Surrogate-model predictions

surrogate r2SCAN run on ZrO2, W interstitial, q = +3, monoclinic finished: kinetic barrier to long-range diffusion = 2.74 eV
estimated r2SCAN run on SiC, In interstitial with charge 0, 3C finished: activation energy for migration = 2 eV
ML-estimated r2SCAN run on bixbyite Y2O3, S on interstitial sites in the +2 charge state finished: migration barrier = 1.55 eV
ML-HSE06 run on Si3N4 [P63/m], P_N bound to a nearest-neighbour N vacancy in the -1 charge state, β-phase finished: migration enthalpy = 4.98 eV
ML-estimated HSE06 run on La2O3 [P-3m1], Ni hopping via vacancies, hexagonal, on La's site, paired with a vacancy of La, charge +4 finished: migration barrier = 2.23 eV
ML-r2SCAN run on GaP, -2 state of diffusing S interstitials, zinc-blende finished: rate-limiting migration barrier = 1.09 eV
surrogate r2SCAN run on ZnTe [F-43m], diffusing C interstitials [0], zinc-blende finished: migration barrier = 0.63 eV
surrogate HSE06 run on GaAs, Ga-site W with an adjacent Ga vacancy in charge state 0, zinc-blende finished: long-range migration barrier = 2.34 eV